Estimates, from a fitted model

For each compound: ML-estimated energy gap [electron-volts]; ML-estimated thermal conductivity [W/(cm K)]; ML-estimated average atomic volume [Å³]; ML-estimated shear modulus μ [GPa]; ML-estimated characteristic Debye temperature [K]
LuDy(BO3)2, 6.7 0.052 11.24 74 487
TlGdTe1.97O0.03, 1.0 0.0073 33.6 18.8 151
Rh0.402Br0.268S2, 1.6 0.0347 21.8 18.2 245
BaCdGeS4, 3.3 0.0109 26.2 17.6 227
Sr3Sb2S7, 2.1 0.0105 25.9 19.2 238
Sr0.92Ca0.08Zn2N2, 1.7 0.054 13.56 80 479
I2O7, 3.1 0.056 14.39 23.7 275
Ti(SO3)2, 3.2 0.0268 13.79 18.3 322
AgSb5Se8, 0.9 0.0071 26.4 14.5 171
Hf0.05Zr0.95Cl4, 4.5 0.0131 27.9 7.5 175
Hg5Ga0.9Ta0.1InTe8, 0.65 0.0062 32.5 13.9 138
CsRb3TiSe4 (space group P-43m), 2.5 0.0059 38.4 6.3 131
RbBiGe4S4N4 (space group P21212), 2.3 0.0190 19.84 25.9 270
Na2Cu2Si6O15, 3.5 0.0388 12.77 30.4 453
BaAg2Si0.5Ge0.5S4 (space group I-42m), 2.3 0.00491 23.1 18.9 221
BiOCl0.05Br0.95, 2.8 0.0095 20.7 22.9 168
Ni0.2Cu0.8O (space group R-3m), 1.5 0.056 10.11 47.8 385
NaInS1.55Se0.45 (space group R-3m), 2.8 0.0153 21.6 27.7 281
Ga4Ag2S7, 2.9 0.0128 21.4 23.0 269
Pr2HfS5, 1.5 0.0141 21.1 42.6 290
H2Se, 4.2 0.0419 17.22 4.39 166
CsBe0.25Ni0.75Cl3, 3.5 0.0082 26.6 9.2 177
Br0.1Cl0.9HSr, 4.8 0.0161 19.94 24.0 298
CsPrCd0.95Zn0.05Te3, 1.8 0.0061 38.4 11.1 135